Neural-network predictions for materials that may not exist (not first-principles results)

When K3Li21GeBi3Te9 (P-1) is calculated with ML-HSE06, the predicted E_gap is 0.94 eV.
When an I atom occupying a Te lattice site in potassium sodium telluride KNaTe (Pnma) is calculated with ML-HSE06 (remark: further charges may be stable), the E(0/-) - E_VBM is 3.20 eV.
When the thallium copper neptunium sulfide TlCuNpS3 (Cmcm) is calculated with ML-r2SCAN, the mh* is 2.55 m₀.
When the manganese ruthenium nitride Mn3RuN (P2/m) is calculated with ML-OFR2, the predicted E_gap is 0.00 eV.
We ran ML-r2SCAN+rVV10 on Ag1 Nb1 S4 Ta2 Te4 (Fm-3m) and found that its incompressibility is 50.1 GPa.
We ran ML-HSE06 + SOC on the Si0.9375Ge0.03125Sn0.03125/Ge0.25Si0.75 heterojunction, (001) orientation, at the in-plane lattice constant of Si0.5Ge0.5 (remark: this method failed a lab check) and found that its Ev(Si0.9375Ge0.03125Sn0.03125) - Ev(Si0.75Ge0.25) is -0.07 eV.
We ran ML-r2SCAN on intermetallic LaNb2Al5 (Immm) and found that its predicted E_gap is 0.00 eV.
When a-Sn0.41Si0.33Ti0.26O2 is calculated with ML-r2SCAN+rVV10 (remark: a learned potential made the glass), the ρ is 4.35 g/cm³.